Learned estimates of DFT results for possibly hypothetical materials

ZrCoBi (space group #216), (1 1 0) surface, from the bulk band edges by ML-r²SCAN => ionization potential 4.22 eV
junction between In0.25Al0.625Ga0.125As0.625P0.375 and In0.4375Al0.1875Ga0.375P (substrate: InP(001)) by ML-HSE06 with spin–orbit coupling (remark: this method failed a lab check) => electron barrier from the first layer into the second -0.02 eV
Er3ScMo2O12 (space group P42/mnm) by ML-r²SCAN => mean electron effective mass 2.47 electron masses
Mg25Al2O28 (space group #12), (1 1 -1) surface by ML-r²SCAN+rVV10 => surface energy 1.53 J/m²
junction between K0.5Na0.5Nb0.5Sb0.5O3 and NaSbO3 (substrate: SrTiO3(001)) by an ML model of a dielectric-dependent hybrid with spin–orbit coupling (remark: this method failed a lab check) => hole barrier from the first layer into the second 0.27 eV
NbNi4Zn3 (space group P2/m) by ML-r²SCAN => formation energy -0.21 eV per atom
La2MnCuAs2O2 (space group #115), neutral Mn vacancy, Mn-rich by ML-r²SCAN => formation energy 1.62 eV
cadmium selenide (CdSe) (space group #154), Cd interstitial, in the growth that favours it most by ML-r²SCAN+rVV10 with HSE06 band edges (remark: further charges may be stable) => formation energy with Fermi level in mid gap 0.06 eV